| Formula | Space group | Method | Remark | Result |
|---|---|---|---|---|
| BaLi2Sn2Te4 | #166 | ML-HSE06 hybrid DFT | - | predicted VBM–CBM gap 1.66 eV |
| amorphous Al54Si24Sc22 oxide | - | an ML model of a learned potential | - | mass density 2.92 g/cm3 |
| amorphous Zr57B33Si10 | - | ML-r2SCAN meta-GGA | a learned potential made the glass | mass density 5.87 g/cm3 |
| Li3Al5Ag2Te10 | R-3m | ML-HSE06 hybrid DFT | without LO-TO splitting | maximum zone-center phonon frequency (no LO-TO splitting) 413 cm^-1 |